Values estimated by a neural network for real and hypothetical materials (not simulated directly)

ML-r2SCAN run on crystalline Y3Zr gate electrode on a-Al2O3 (remark: a learned potential made the glass; this method failed a lab check) finished: effective work function = 3.32 eV
ML-r2SCAN run on crystalline NiNbN2 gate electrode on a-ZrO2, interfacial oxygen 7 nm⁻² (remark: a learned potential made the glass; this method failed a lab check) finished: effective work function = 4.95 eV
ML-r2SCAN run on Cu3Sc gate electrode on a-HfO2 (remark: a learned potential made the glass; this method failed a lab check) finished: effective work function = 3.58 eV
ML-r2SCAN run on MnTa gate electrode on a-HfO2 (remark: a learned potential made the glass; this method failed a lab check) finished: effective work function = 3.82 eV
ML-r2SCAN run on Al3Re gate electrode on a-ZrO2 (remark: a learned potential made the glass; this method failed a lab check) finished: effective work function = 3.66 eV
ML-r2SCAN run on crystalline Mo3WC4 gate electrode on a-HfO2, interfacial oxygen 4.5 nm⁻² (remark: a learned potential made the glass; this method failed a lab check) finished: effective work function = 4.43 eV
ML-r2SCAN run on Fe3Hf gate electrode on a-Al2O3 (remark: a learned potential made the glass; this method failed a lab check) finished: effective work function = 3.92 eV
ML-r2SCAN run on AlOs gate electrode on a-HfO2 (remark: a learned potential made the glass; this method failed a lab check) finished: effective work function = 3.75 eV
ML-r2SCAN run on W3Be gate electrode on a-HfSiO4, interfacial oxygen 2 nm⁻² (remark: a learned potential made the glass; this method failed a lab check) finished: effective work function = 4.35 eV
ML-r2SCAN run on crystalline Ti3AlC4 gate electrode on a-ZrO2, interfacial oxygen 4.5 nm⁻² (remark: a learned potential made the glass; this method failed a lab check) finished: effective work function = 3.62 eV
ML-r2SCAN run on Ga3Ir gate electrode on a-ZrO2 (remark: a learned potential made the glass; this method failed a lab check) finished: effective work function = 3.87 eV
ML-r2SCAN run on Re3Ta gate electrode on a-ZrO2 (remark: a learned potential made the glass; this method failed a lab check) finished: effective work function = 4.10 eV
ML-r2SCAN run on Ir3La on amorphous ZrO2 (remark: a learned potential made the glass; this method failed a lab check) finished: effective work function = 3.85 eV
ML-r2SCAN run on CdTa gate electrode on a-Al2O3 (remark: a learned potential made the glass; this method failed a lab check) finished: effective work function = 3.84 eV
ML-r2SCAN run on V3Co on amorphous HfO2 (remark: a learned potential made the glass; this method failed a lab check) finished: effective work function = 3.84 eV
ML-r2SCAN run on largely disordered Y3Ru gate electrode on a-ZrO2 (remark: a learned potential made the glass; this method failed a lab check) finished: effective work function = 3.50 eV
ML-r2SCAN run on GaBa gate electrode on a-SiO2 (remark: a learned potential made the glass; this method failed a lab check) finished: effective work function = 2.79 eV
ML-r2SCAN run on Mn3Al on amorphous ZrO2 (remark: a learned potential made the glass; this method failed a lab check) finished: effective work function = 3.93 eV
ML-r2SCAN run on CoOs gate electrode on a-Al2O3 (remark: a learned potential made the glass; this method failed a lab check) finished: effective work function = 4.58 eV
ML-r2SCAN run on LaV on amorphous HfO2 (remark: a learned potential made the glass; this method failed a lab check) finished: effective work function = 3.30 eV
ML-r2SCAN run on crystalline Al3W gate electrode on a-Al2O3, interfacial oxygen 4.5 nm⁻² (remark: a learned potential made the glass; this method failed a lab check) finished: effective work function = 3.70 eV
ML-r2SCAN run on V3Ta gate electrode on a-ZrO2 (remark: a learned potential made the glass; this method failed a lab check) finished: effective work function = 3.91 eV
ML-r2SCAN run on crystalline NbMgN2 gate electrode on a-HfO2, interfacial oxygen 2 nm⁻² (remark: a learned potential made the glass; this method failed a lab check) finished: effective work function = 4.28 eV
ML-r2SCAN run on Pd3Pt gate electrode on a-SiO2 (remark: a learned potential made the glass; this method failed a lab check) finished: effective work function = 4.81 eV
ML-r2SCAN run on LaTi on amorphous ZrO2 (remark: a learned potential made the glass; this method failed a lab check) finished: effective work function = 3.58 eV
ML-r2SCAN run on crystalline Ta3Zr gate electrode on a-HfO2 (remark: a learned potential made the glass; this method failed a lab check) finished: effective work function = 3.68 eV
ML-r2SCAN run on largely disordered Mn on amorphous HfO2 with 7 O/nm² between them (remark: a learned potential made the glass; this method failed a lab check) finished: effective work function = 4.69 eV
ML-r2SCAN run on Ta3Cu on amorphous SiO2 (remark: a learned potential made the glass; this method failed a lab check) finished: effective work function = 4.04 eV
ML-r2SCAN run on crystalline NbAlN2 gate electrode on a-ZrO2 (remark: a learned potential made the glass; this method failed a lab check) finished: effective work function = 3.84 eV
ML-r2SCAN run on largely disordered AuLa gate electrode on a-Al2O3, interfacial oxygen 7 nm⁻² (remark: a learned potential made the glass; this method failed a lab check) finished: effective work function = 3.58 eV
ML-r2SCAN run on crystalline TaAlC2 gate electrode on a-HfO2 (remark: a learned potential made the glass; this method failed a lab check) finished: effective work function = 4.41 eV
ML-r2SCAN run on Cu3Tc gate electrode on a-SiO2 (remark: a learned potential made the glass; this method failed a lab check) finished: effective work function = 4.05 eV